Surrogate-model predictions

surrogate HSE predicts that a pair made of a Sn-for-Ga substitution and an Ag-for-Ga substitution in zinc-blende GaAs has a binding energy of the complex (isolated defects minus complex) for (Ag_Ga–Sn_Ga)^+1 from Ag_Ga^0 + Sn_Ga^+1 of 0.1 eV.
ML-predicted HSE gives Mg on Al's site next to Na on Al's site in α-Al2O3 (space group R-3c) a binding energy of the complex (isolated defects minus complex) for p-type limit, E_F = E_v of 0.61 eV.
ML-estimated HSE predicts that a pair made of C at an interstitial site and an O-for-P substitution in zinc-blende InP (remark: shallow levels aren't counted) has an ε(+1/+2) − E_v of 0.08 eV.
surrogate HSE predicts that a pair made of a Na-for-Mo substitution and a C-for-S substitution in 2H-MoS2 (space group P6_3/mmc, #194) (remark: shallow levels aren't counted) has an ε(−3/−2) − E_v of 1.26 eV.
surrogate HSE gives a pair made of a Mo-for-La substitution and a F-for-O substitution in hexagonal La2O3 (space group P-3m1, #164) (remark: shallow levels aren't counted) an ε(−3/−2) − E_v of 5.04 eV.
estimated HSE gives interstitial Ta diffusion in AlN (space group P6_3mc, #186) (wurtzite, singly positive) a migration barrier of 1.85 eV.
ML-HSE predicts that a pair made of a Si-for-Hf substitution and a B-for-Hf substitution in monoclinic HfO2 (remark: shallow levels aren't counted) has an E_c − ε(+2/+3) of 5.6 eV.
surrogate HSE gives a pair made of Cl at an interstitial site and a substitutional In dopant in Si-I a binding energy of the complex (isolated defects minus complex) for neutral defects of 1.66 eV.
ML-HSE gives Ni on Si's site next to Si on C's site in 4H-SiC (space group P63mc) a binding energy of the complex (isolated defects minus complex) for neutral defects of 1.48 eV.
ML-estimated HSE gives a vacancy of Mg next to a vacancy of Mg in MgO (space group Fm-3m) a binding energy of the complex (isolated defects minus complex) for neutral defects of 1.71 eV.
ML-estimated HSE gives a pair made of a Be-for-Si substitution and a B-for-Si substitution in α-quartz SiO2 (space group P3_221, #154) (remark: shallow levels aren't counted) an ε(0/+1) − E_v of 0.19 eV.
ML-estimated HSE predicts that a pair made of Cu at an interstitial site and a Zr-for-Ga substitution in beta-Ga2O3 has a binding energy of the complex (isolated defects minus complex) for n-type limit, E_F = E_c of 0.88 eV.